At the ML-r²SCAN+U level, Ag5V12O32 (space group Cm) shows a predicted Eg^dir of 0.51 eV.
According to ML-HSE, RuOF (space group Pbca) has a predicted Eg^dir of 1.43 eV.
At the ML-HSE level, Pd2Sc3O7 (space group P21) shows a predicted Eg^dir of 1.49 eV.
At the ML-r²SCAN level, Zr3SiO8 (space group P-62m) shows a predicted Eg^dir of 4.34 eV.
At the ML-r²SCAN level, SnAg2BeMn3Te4Se3 (space group P-1) shows a predicted Eg^dir of 0.80 eV.
According to ML-HSE, Cr4MgP12O36 (space group P1) has a predicted Eg^dir of 2.87 eV.
At the ML-r²SCAN+rVV10 level, Rb5KBr6 (space group P-1) shows a predicted Eg^dir of 4.91 eV.
At the ML-HSE level, Hf3Li2Tl2Se8 (space group C2/m) shows a predicted Eg^dir of 1.68 eV.
According to ML-r²SCAN+rVV10, C6H8SrO10S2 (space group P-1) has a predicted Eg^dir of 3.49 eV.
At the ML-HSE level, K2Sc2O7B2 (space group P21/c) shows a predicted Eg^dir of 5.89 eV.
At the ML-r²SCAN+rVV10 level, C7H5FeN4S (space group P21/c) shows a predicted Eg^dir of 1.20 eV.
At the ML-r²SCAN+rVV10 level, AgBS2 (space group Pna21) shows a predicted Eg^dir of 2.81 eV.
According to ML-HSE, GaAlCa2Sr2Sb2N8 (space group P2/c) has a predicted Eg^dir of 2.71 eV.
According to ML-HSE, SrWON2 (space group Pca21) has a predicted Eg^dir of 2.02 eV.
At the ML-HSE level, Au2SiSe3 (space group Ama2) shows a predicted Eg^dir of 1.87 eV.
At the ML-r²SCAN+rVV10 level, Be2Y2Se5 (space group Pmn21) shows a predicted Eg^dir of 1.88 eV.
According to ML-r²SCAN+rVV10, C10H8Cu3I3N2S (space group P-1) has a predicted Eg^dir of 1.44 eV.
According to ML-HSE, Sr2Hg2OF6 (space group Fd-3m) has a predicted Eg^dir of 2.90 eV.
At the ML-r²SCAN level, RuCaLi2O4 (space group P2/m) shows a predicted Eg^dir of 0.56 eV.
At the ML-HSE level, C20H31N8O11V3Zn2 (space group P1) shows a predicted Eg^dir of 3.88 eV.
At the ML-r²SCAN+rVV10 level, C19H13ClO (space group Pc) shows a predicted Eg^dir of 2.13 eV.
According to ML-HSE, MgSr2O4 (space group Pna21) has a predicted Eg^dir of 4.86 eV.
According to ML-r²SCAN+rVV10, B9F13CuN4S4 (space group P21/c) has a predicted Eg^dir of 0.84 eV.
At the ML-r²SCAN level, HfLa2CaO6 (space group R3) shows a predicted Eg^dir of 5.06 eV.